Surrogate-model predictions for materials that may not exist (not simulated directly)

Calculations on Ge1 In2 Ni1 O6 (R3, rhombohedral) with ML-r2SCAN+U yield an electron effective mass m* of 0.252 m0.
Calculations on monoclinic ZrO2(11-1) grown on orthorhombic GeSe(100), lattice match 2 with ML-r2SCAN+rVV10 with HSE06 band edges yield a valence-band edge of ZrO2 above that of GeSe of -3.22 eV.
Calculations on a neutral vacancy on the N sublattice in Mn1 N3 Sr2 (Immm, orthorhombic) (N-rich) with ML-DFT (r2SCAN) yield an energy of formation of 0.92 eV.
With ML-r2SCAN+rVV10, we obtain for the (11-20) As4 Ga4 Hg1 Se1 surface (R3m, rhombohedral) an ionization energy of 5.34 eV.
With ML-r2SCAN+rVV10 with HSE06 band edges, we obtain for monolayer MoSSe (Se side down) on Mo(100) (remark: this method failed a lab check) an electron Schottky barrier of 0.82 eV.
With ML-r2SCAN+U, we obtain for the (110) F6 Mo1 Zn1 surface (P4122, tetragonal) an ionization energy of 7.14 eV.
Calculations on amorphous Mg75Hf15Sc10 oxide with ML-r2SCAN+rVV10 (remark: a learned potential made the glass) yield an E-modulus of 132 GPa.
With ML-r2SCAN+rVV10 with HSE06 band edges, we obtain for Ru(11-20)/1L α-In2Se3 (tetrahedral In down) (remark: this method failed a lab check) an electron Schottky barrier of 0.27 eV.
With ML-r2SCAN+rVV10, we obtain for amorphous 83SiO2·12.9P2O5·4.1Al2O3 (remark: a learned potential made the glass) an E_form of -2.82 eV atom⁻¹.
With ML-r2SCAN+rVV10, we obtain for Al1 Br2 Cd1 F6 In2 Tl1 (P21, monoclinic) an E_form of -2.28 eV atom⁻¹.
With ML-r2SCAN+U, we obtain for Li2 Ni1 O8 Sb2 Zn1 (P4122, tetragonal) an estimated bandgap energy of 2.51 eV.
Calculations on amorphous 61.9SnO2·19Ga2O3·19ZrO2 with ML-r2SCAN+rVV10 (remark: a learned potential made the glass) yield an E-modulus of 131 GPa.
With ML-DFT (r2SCAN), we obtain for a neutral vacancy on the Er sublattice in Cs2 Er1 O3 Rb1 (C2/m, monoclinic) (Er-rich) an energy of formation of 11.32 eV.
Calculations on In1 K3 Sb2 (Ibam, orthorhombic) with ML-r2SCAN and r2SCAN+rVV10 yield a low-frequency dielectric constant of 11.2.
Calculations on cubic Ca(110) on full-Heusler Co2MnAl(110) with ML-r2SCAN+rVV10 (remark: this method failed a lab check) yield a work of interfacial separation of 2.10 J m⁻².
Calculations on As1 Ba1 O6 V1 (P312, trigonal) with ML-hybrid DFT (HSE06) yield an estimated bandgap energy of 2.85 eV.
Calculations on cubic Mg3B7O13Br with ML-DFT (r2SCAN) yield an estimated bandgap energy of 6.68 eV.
With ML-r2SCAN+rVV10 with HSE06 band edges, we obtain for the Mg-terminated cubic perovskite-type KMgF3(001)/Pt3Sn(111) interface an electron Schottky barrier of 5.10 eV.
With ML-r2SCAN+rVV10, we obtain for amorphous 71GeO2·15.5Nb2O5·13.5Bi2O3 (remark: a learned potential made the glass) an E_form of -1.96 eV atom⁻¹.
Calculations on B2 TbZn(110) on tetragonal LaOBr(001) with ML-r2SCAN+rVV10 (remark: this method failed a lab check) yield a work of interfacial separation of 0.42 J m⁻².
Calculations on Au1 Gd2 La1 Mo4 O18 (P1, triclinic) with ML-hybrid DFT (HSE06) yield an ε∞ of 3.77.
Calculations on amorphous Ta0.51Hf0.49O1.612N0.429 with ML-r2SCAN+rVV10 (remark: a learned potential made the glass) yield an E_form of -2.95 eV atom⁻¹.
With ML-r2SCAN+rVV10, we obtain for H4 Te7 (P-42m, tetragonal) an E_form of 0.07 eV atom⁻¹.
With ML-DFT (r2SCAN), we obtain for Au4 Zr1 (Pnma, orthorhombic) an E_form of -0.44 eV atom⁻¹.